Estimates, from a fitted model

# ML-estimated energy gap [electronvolts]; ML-estimated dielectric constant
Bi₂Sr₃TeO₉: 2.56, 28.6
Ga₀.₆Al₀.₄Sb: 1.12, 14.2
Cd₂Li₂S₃O₁₂: 5.62, 7.4
Rb2AgSbBr6: 2.14, 13.3
Na₂SrGeTe₀.₈S₃.₂ (R3c, #161): 2.67, 11.3
Hg₃S₂IF: 2.39, 16.3
Gd2Mn3Sb4O12: 2.55, 13.3
AgKS: 1.87, 11.0
Ba₁.₉₈Sr₀.₀₂GeO₄: 5.09, 14.4
Nb₂Ag₂SrO₇: 2.96, 55
HHoTiO₄: 3.86, 22.5
MgSi₀.₁₃Sn₀.₈₇N₂: 2.59, 10.3
NaAl₀.₁₁Ga₀.₈₉O₂: 4.66, 7.9
Rb₂Gd₄Cu₄Se₇.₂S₁.₈ (C2/m, #12): 1.60, 14.9
CuScTe₂: 0.54, 20.0
YLiTl₂Cl₆: 4.83, 16.1
Ba2Cd5GeSb6: 0.37, 22.5
ordered Li₁.₅Rb₀.₅O: 4.74, 9.5
GaGdSr₂Te₅: 1.20, 15.6
Cd0.9Zn0.1Se: 1.78, 9.6
SnH₅CI₁.₂₈Br₁.₇₂N₂ (Amm2, #38): 1.89, 7.1
YAg₀.₇₅Na₀.₂₅Te₂: 1.24, 16.4
CsInSi2S5.99O0.01: 3.19, 9.1
Ce₀.₃Pr₁.₇W₂O₉: 3.63, 20.6
Cu₀.₄₇₅Tl₀.₀₂₅GePb₁.₇₅S₄: 1.58, 33.7
GdRb₃Si₂O₇: 5.45, 8.4
InDy₃Se₆ (Cmc2₁, #36): 1.86, 15.8
BiH₆C₃S₂I₁.₆Br₀.₄N: 2.14, 7.9
LiCeS3: 2.01, 14.7
In₂I₄O₁₃: 4.18, 9.9
HfBr4: 4.01, 6.0